Approximate values: calculated results with some random noise added.

Density functional theory with approximate PBE0 puts the metastable transition level ε(+2/+1) measured from the VBM for the (C_O–Ta_Zr) defect complex in monoclinic ZrO₂ (P2₁/c) at about 2.72 eV.
Modelling Va_In in indium gallium zinc oxide InGaZnO₄ (P2/m, an ordered alloy) with approximate DFT-r2SCAN, one finds that the metastable transition level ε(-1/-2) measured from the VBM is about -0.24 eV.
In the case of the (Mg_Zr–Y_Zr) defect complex in monoclinic ZrO₂, the metastable transition level ε(-2/-3) measured from the VBM from approximate DFT-r2SCAN is 0.30 eV.
Note on the (Mg_Hf–W_Hf) defect complex in ordered Hf₀.₅Zr₀.₅O₂ (Pc, an ordered alloy): metastable transition level ε(-3/-4) measured from the VBM with approximate DFT-HSE06 is 5.59 eV.
We consider C on O's site next to a vacancy of O in bixbyite In2O3 (Ia-3) (remark: the host may rearrange around C_O–v_O(+4)), for which the approximate DFT-HSE06 metastable transition level ε(+5/+4) measured from the VBM is 1.51 eV.
Going by approximate DFT-r2SCAN, the metastable transition level ε(-2/-3) measured from the VBM for the (B_Al–Nᵢ) defect complex in aluminum nitride AlN (remark: the host may rearrange around B_Al–N_i(-3); B_Al–N_i(-3) may not be converged) should be about 4.22 eV.
Going by approximate DFT-HSE06, the metastable transition level ε(+1/0) measured from the VBM for the (Al_Zr–Cl_O) defect complex in baddeleyite (ZrO₂) should be about -0.1 eV.
Next is B on Mg's site next to N on O's site in MgO (Fm-3m) (remark: B_Mg–N_O(+4) has rearranged away from the named sites; B_Mg–N_O(+4) may not be converged), where approximate DFT-r2SCAN puts the metastable transition level ε(+4/+3) measured from the VBM at about 0.70 eV.
Density functional theory with approximate DFT-r2SCAN puts the metastable transition level ε(+4/+3) measured from the VBM for the (N_O–Va_O) defect complex in anatase (TiO₂) (remark: a level of N_O–v_O may be missing) at about 1.7 eV.
Next is the (C_N–Mg_Ga) defect complex in gallium nitride GaN, where approximate DFT-HSE06 puts the metastable transition level ε(0/-1) measured from the VBM at about 0.79 eV.
What does approximate DFT-HSE06 give for the metastable transition level ε(+2/+1) measured from the VBM of the (Sc_Hf–Sn_Hf) defect complex in monoclinic HfO₂? 0.47 eV.
